Surrogate-model predictions

Formula & Space group & Case & Method & Remark & Result \\
\hline
4H-SiC & - & Cl-on-C substitution directly beside a single Cl atom replacing C & estimated HSE06 & shallow levels aren't counted & (+2/+1) level measured from the valence band maximum 2.24 eV \\
monoclinic HfO2 & P21/c & substitutional Br on the O site as a nearest neighbour of an interstitial F atom & ML-HSE06 & shallow levels aren't counted & E(0/-2) − E_VBM 5.38 eV \\